Estimates for ideal, clean interfaces

Im-3m Mo(110) on R-3m Al4C3(0001) / ML-predicted r²SCAN+rVV10 (remark: this method failed a lab check: work of separation) / work of separation 2.16 J m⁻²
hexagonal titanium(10-10)/cubic argon(110) stack / ML-predicted r²SCAN+rVV10 (remark: this method failed a lab check: work of separation) / work of separation 0.15 J m⁻²
hexagonal zinc(0001)/β′-TaRu(101) stack / ML-predicted r²SCAN+rVV10 / work of separation 2.94 J m⁻²
P63/mmc Ru(0001) on R32 Ni3S2(10-11) / ML-predicted r²SCAN+rVV10 / work of separation 2.92 J m⁻²